Rough figures, taken from calculations and perturbed at random

When B on Ga's site next to Ca on Ga's site in wurtzite GaN is calculated with approximate HSE06, the 0/-1 charge-state transition energy above the VBM is 1.15 eV.
When a vacancy of Hf next to a vacancy of O in monoclinic HfO2 is calculated with approximate HSE06, the -2/-3 ionization level above the VBM is 4.48 eV.
We ran approximate HSE06 on C at a site normally held by N directly beside O occupying one N site in wurtzite AlN (space group P63mc) and found that its thermodynamic 0/-2 level above the valence band is 5.18 eV.